Values estimated by a neural network (not calculations)

Calculations on CdNa₂Te₂ (P1, no. 1) with ML-r2SCAN+rVV10 yield a m_h* of 1.0 m_0.
With ML-DFT-HSE06, we obtain for Sc on Y's site in YScS3 (Pnma) (remark: further charges may be stable) an ε(1+/0) − E_v of 0.0 eV.